A fitted model's guesses for known or invented materials (not first-principles results)

[ML-r2SCAN meta-GGA] Na14Be8Pt4S19 (Ibam): electron band mass = 1.6 m0
[ML-r2SCAN+rVV10] amorphous Si–N–H (29 at.% Si, 28 at.% N and 43 at.% H, ρ = 2.412 g/cm³) (remark: a learned potential made the glass): formation energy = -0.5 eV/atom
[ML-r2SCAN meta-GGA] Pb₂GeTe₃ (P3m1) (remark: without LO-TO splitting): maximum zone-center phonon frequency (no LO-TO splitting) = 142 cm⁻¹
[ML-r2SCAN+rVV10] InN (F-43m), (331) surface: work function φ = 4.9 eV